crystal, space group, case, theory, remark, result
"Ir (111) on top of AlN (0001)B, fit 3", -, -, ML-r2SCAN+rVV10 with HSE06 band edges, this method failed a lab check, electron injection barrier 2.99 eV
Ba0.5Sr0.5Zr0.25Hf0.75O3/BaZr0.75Sn0.25O3 on SrHfO3(001), -, -, an ML model of a dielectric-dependent hybrid + SOC, this method failed a lab check, ΔE_c (second layer relative to the first layer) -0.11 eV
NaCaLuF6, P3, F vacancy, ML-DD-RSH-CAM, further charges may be stable, acceptor ionization energy (-1/0) 9.34 eV
LaGa2 (10-11)/CrB (010) interface, -, -, ML-r2SCAN+rVV10, this method failed a lab check, work of separation W_sep 3.25 J/m^2
"InP0.5As0.5/Hg0.1875Cd0.8125S0.875Se0.125 heterojunction, pseudomorphic on InP(001)", -, -, ML-HSE06 + SOC, this method failed a lab check, ΔE_v (first layer relative to the second layer) 0.93 eV
"a-Sn–As–Te (8 at.% Sn, 60 at.% As and 32 at.% Te)", -, -, ML-r2SCAN+rVV10, a learned potential made the glass, ΔE_f 0.10 eV/atom
rhombohedral V2Nb2C3(01-15) slab, "R-3m, no. 166", -, ML-r²SCAN, -, surface energy σ 1.97 J/m^2
Gd2BiO2 (101)/CdP2 (100) interface, -, -, ML-r2SCAN+rVV10, this method failed a lab check, work of separation W_sep 0.85 J/m^2
rhombohedral ZrSc2S, "R3m, no. 160", -, ML-r2SCAN+rVV10, -, estimated E_gap 0.00 eV
TlInTeSe4, I-4, Tl vacancy, ML-r2SCAN+rVV10 with HSE06 band edges, further charges may be stable, acceptor ionization energy (-1/0) 0.10 eV
trigonal Au5Rh4Pt4Co12(0001) slab, "P3, no. 143", -, ML-r²SCAN, -, electron work function 4.86 eV
crystalline Tc3HfTl4 deposited on a-Al2O3, -, -, ML-r²SCAN, a learned potential made the glass; this method failed a lab check, eWF 3.97 eV
monoclinic Hf3SiS8, "Pm, no. 6", -, ML-HSE, -, estimated E_gap 1.79 eV
Zn2SnO4 (010) [spinel (110)] on Y2SiO5 (10-1), -, -, ML-r2SCAN+rVV10 with HSE06 band edges, -, ΔE_v (film relative to the substrate) 0.74 eV
Y6Ca7, R-3m, -, ML-GGA-PBEsol, -, G 14.6 GPa
"In0.5Al0.5As0.6875Sb0.3125/Al0.9375In0.0625As heterojunction, pseudomorphic on GaSb(110)", -, -, ML-HSE06 + SOC, this method failed a lab check, ΔE_v (first layer relative to the second layer) 0.28 eV